| Formula | Theory | Remark | Work of interfacial separation [J/m2] |
|---|---|---|---|
| Ag(100) deposited on LaCd(100) | ML-r2SCAN+rVV10 | this method failed a lab check | 2.12 |
| Co2FeSi(100) deposited on Sr4As2O(101), fit 2 | ML-r2SCAN+rVV10 | this method failed a lab check | 1.59 |
| TiO2(101) [I41/amd] deposited on SrRuO3(010) | ML-r2SCAN+rVV10 | this method failed a lab check | 1.81 |
| Mg3NF3(100) deposited on ZrMo2O8(001) | ML-r2SCAN+rVV10 | this method failed a lab check | 1.25 |
| NbAs2(001) deposited on TaN(11-20) [P-62m] | ML-r2SCAN+rVV10 | this method failed a lab check | 2.69 |
| TaB2(0001) deposited on Rh2P(100), fit 3 | ML-r2SCAN+rVV10 | this method failed a lab check | 6.05 |
| PdCoO2(01-12) deposited on SrTiO3(100) | ML-r2SCAN+rVV10 | this method failed a lab check | 1.48 |
| RbTmS2(10-14) deposited on K2PtCl6(110) | ML-r2SCAN+rVV10 | this method failed a lab check | 0.31 |
| Li(110) deposited on NbIr(100), fit 4 | ML-r2SCAN+rVV10 | this method failed a lab check | 2.80 |
| In(110) deposited on TiGa3(001) | ML-r2SCAN+rVV10 | this method failed a lab check | 1.85 |
| R-3m NaHoS2(0001) on Pnnm FeP2(101) | ML-r2SCAN+rVV10 | this method failed a lab check | 0.41 |
| Al(110) deposited on RuAl(111) | ML-r2SCAN+rVV10 | this method failed a lab check | 5.27 |
| BaSiO3(001) deposited on tetragonal BaTiO3(110) | ML-r2SCAN+rVV10 | this method failed a lab check | 0.94 |
| Pt(111) deposited on As2Te3(001) | ML-r2SCAN+rVV10 | this method failed a lab check | 2.08 |
| MgCl2(0001) deposited on RbO(001) | ML-r2SCAN+rVV10 | this method failed a lab check | 0.15 |
| InGaO3(0001) deposited on Mg2PN3(100) | ML-r2SCAN+rVV10 | this method failed a lab check | 1.48 |